Properties predicted by machine learning for real and hypothetical materials:

When a Sn vacancy defect (Vac_Sn) in orthorhombic SnAl3ZnAs5 (#21) is calculated with ML-r2SCAN with HSE06 band edges (remark: further charges may be stable), the transition level above valence band (+1/0) is 0.46 eV.
We ran ML-HSE06 hybrid DFT on Zr on Mg's site in MgO (Fm-3m) (remark: further charges may be stable) and found that its transition level above valence band (+1/0) is 5.89 eV.